These calculated values have been blurred a little, so none is exact

HfO2 [Pca21], F on O's site next to a vacancy of O
functional: approximate HSE06
binding energy, neutral complex from neutral partners: 0.05 eV